Surrogate-model predictions for known or invented materials (not first-principles results).

When As2 Cu4 K1 Rb1 Se8 (space group P-1, #2) is calculated with ML-r2SCAN meta-GGA, the high-frequency relative permittivity is 8.7.
We ran ML-HSE06 hybrid DFT on As4 Ga1 Rb3 Sr3 (space group P63mc, #186) and found that its high-frequency relative permittivity is 6.41.
We ran ML-r2SCAN meta-GGA on Ce1 O6 Sc1 W1 (space group P-31c, #163) and found that its high-frequency relative permittivity is 5.09.
We ran ML-HSE06 hybrid DFT on Cl3 H3 N1 Y1 (space group P-1, #2) and found that its high-frequency relative permittivity is 2.75.
We ran ML-r²SCANh on CaLi2SiSe4 (space group P3) and found that its high-frequency relative permittivity is 4.93.
We ran ML-r2SCAN meta-GGA on Br4 Sb1 Tl1 (space group C2/c, #15) and found that its ε_elec from r2SCAN is 4.80.
When Ce1 Cl6 K1 Rb1 (space group P-31c, #163) is calculated with ML-HSE06 hybrid DFT, the high-frequency relative permittivity is 2.52.
We ran ML-r2SCAN meta-GGA on Ba1 O8 Te1 V2 (space group C2/m, #12) and found that its high-frequency relative permittivity is 4.18.
We ran ML-r2SCAN meta-GGA on Al3 Ge4 Nd1 O14 (space group Imma, #74) and found that its high-frequency relative permittivity is 3.69.
When BaAc4Te12O31 (space group P-6) is calculated with ML-r2SCAN meta-GGA, the high-frequency relative permittivity is 4.10.
We ran ML-HSE06 hybrid DFT on Mo2 Na1 O8 Sc1 (space group C2/m, #12) and found that its high-frequency relative permittivity is 3.24.
We ran ML-HSE06 hybrid DFT on C12H8AgF6N6P (space group P-1, #2) and found that its high-frequency relative permittivity is 2.82.